Task: estimate the ML-HSE06 result for Na(O2)2 [P4/mbm].
Answer: estimated E_gap 1.5 eV